Formula	Theory	Remark	φ_Bn [eV]
V2C (110)/BP (110) contact	ML-r²SCAN+rVV10 with HSE06 band edges	this method failed a lab check	1.2
P63/mmc Pt2B(0001) on Pm-3m KTaO3(100)	ML-r²SCAN+rVV10 with HSE06 band edges	this method failed a lab check	0.5
P-3m1 Sb2Te(0001) on Pm-3m BaSnO3(100)	ML-r²SCAN+rVV10 with HSE06 band edges	this method failed a lab check	0.4
tetragonal MoO2 (001)/La2SiO5 (010) contact	ML-r²SCAN+rVV10 with HSE06 band edges	this method failed a lab check	2.9
Pt3Te4 (0001)/Zn2SnO4 (100) [spinel (110)] contact	ML-r²SCAN+rVV10 with HSE06 band edges	this method failed a lab check	0.6
Pmmn Ag3Sn(100) on Fm-3m Rb2Se(111)	ML-r²SCAN+rVV10 with HSE06 band edges	this method failed a lab check	1.3
P-6m2 LiPd(10-10) on R-3m CuCrO2(11-20)	ML-r²SCAN+rVV10 with HSE06 band edges	this method failed a lab check	1.8
P63/mmc Hf(0001) on Fm-3m KBr(100)	ML-r²SCAN+rVV10 with HSE06 band edges	this method failed a lab check	1.0
ZrTe (11-20)/HfPdSn (110) contact	ML-r²SCAN+rVV10 with HSE06 band edges	this method failed a lab check	0.2
HfH2 (101)/ScAlCO (01-12) contact	ML-r²SCAN+rVV10 with HSE06 band edges	this method failed a lab check	0.5
Pt3Te4 (0001)/BeO (10-10) contact	ML-r²SCAN+rVV10 with HSE06 band edges	this method failed a lab check	5.6
Fm-3m Co2MnGe(100) on P-4m2 AlInAs2(100) [zincblende (110)]	ML-r²SCAN+rVV10 with HSE06 band edges	this method failed a lab check	0.5